Output of a DFT surrogate for possibly hypothetical materials (not first-principles results)

PtSi contact to Ga2AsSb (110) by ML-DFT-r2SCAN → specific interfacial energy 0.48 J m-2
SiO2/HfO2 (amorphous, oxide dipole layer with Ti/B = 75/25) by ML-DFT-r2SCAN (remark: a learned potential made the glass; this method failed a lab check; the HfO2 is largely crystalline) → threshold voltage shift -0.097 V
LiV5O7F in R3m by ML-DFT-HSE06 → predicted bandgap 1.09 eV
Pm-3m SrMg (100)/P63/mmc WSe2 (0001) stack by ML-r2SCAN+rVV10 with HSE06 band edges (remark: this method failed a lab check) → n-SBH 0.44 eV
Al2TiN2 in P-6m2, (0001) surface by ML-DFT-r2SCAN → γ_surf 1.03 J m-2
monoclinic Ba5Sr2Mg5S4O24 in P21, temperature: 300 by ML-r2SCAN+rVV10 → isotope-pure κ_ph at T = 300 K, averaged over directions (BTE, r2SCAN) 1.65 W/(m K)
rhombohedral MnCo2Ni2Al5 in R-3m by ML-DFT-r2SCAN → ħω_p 4.13 eV
F-43m InP(110) on Pnma NdBO3(011) by ML-r2SCAN+rVV10 (remark: this method failed a lab check) → work per unit area to separate the interface into two free surfaces 0.66 J m-2